Approximate values: calculated results with some random noise added.

In the case of Lu on Hf's site next to S on O's site in monoclinic HfO2 (P21/c) (remark: a level of Lu_Hf–S_O may be missing), the binding energy (positive if they attract) (Fermi level at the conduction band's bottom) from approximate HSE06 is about 0.1 eV.
This section concerns monoclinic Pd7Se2(001) deposited on hexagonal molybdenum diselenide (0001) (remark: this method failed a lab check: a barrier's change between two metals on one substrate), whose electron barrier in approximate r2SCAN+rVV10 with HSE06 band edges is about 0.15 eV.
The migration barrier (along [0 0 1]) obtained with approximate r²SCAN for Li migration by the interstitial mechanism in HfO2 (Pca21, polar orthorhombic, charge +1) is 1.4 eV.
For the shift of the electron barrier of germanium contacted by amorphous Ti0.50Ge0.50 (sample 2) with P in place of Ge at site 1 of plane 3 (4 neighboring Ge atoms), approximate r2SCAN (VASP, unrelaxed, k points: 2) yields about -0.63 eV.
The work of separation that approximate r2SCAN+rVV10 assigns to antimony(0001)/K2NiF4-structured strontium orthotitanate (001) (remark: this method failed a lab check: a work of adhesion's change between two substrates) is 0.49 J/m².
As for interstitial palladium diffusion in HfO2 (#29, polar orthorhombic, charge state 0), the migration barrier (along [0 0 1]) with approximate HSE06 comes out at 0.91 eV.
According to approximate r²SCAN, the free energy of segregation to grain boundaries for tantalum containing dissolved hafnium at 800 kelvin equals about -0.5 eV.
The entry for the titanium-nitrogen pair (TiGa–NO) in monoclinic Ga2O3 records the approximate HSE06 binding energy (positive if they attract) (between neutral defects) as about 2.1 eV.
If you need the electron barrier from the first layer into the second for the junction between cadmium selenide and zinc telluride on ZnTe(001), approximate HSE06 + SOC gives about 1.34 eV.
As for the vacancy-calcium pair (VAl–CaAl) in wurtzite AlN (remark: the host may rearrange around Ca_Al–v_Al(-1); Ca_Al–v_Al can rearrange into a lower defect), the transition level above valence band (-1/-2) with approximate r²SCAN comes out at 1.98 eV.
For the titanium-carbon pair (TiHf–CO) in monoclinic HfO2, we find the approximate PBE0 transition level above valence band (+4/+2) to be about 3.1 eV.
Approximate HSE06 migration barrier (along [0 1 0]) for titanium-vacancy-assisted migration of titanium-site yttrium in TiO2 (#141, anatase, charge state -5) (remark: The guest and the vacancy have formal charges of one sign, so they may repel, and be kept together only by the definition): 2.42 eV.
Question: For the zirconia/crystalline hafnium interface, with 7 interfacial O atoms per nm² (remark: a learned potential made the glass; doubtful), what is the hole barrier in approximate r2SCAN with HSE06 band edges? Answer: 4.5 eV.
